ML estimates (not simulated directly):

When Eu on GaN(0001) is calculated with ML-r²SCAN, the interfacial energy is 0.13 J/m².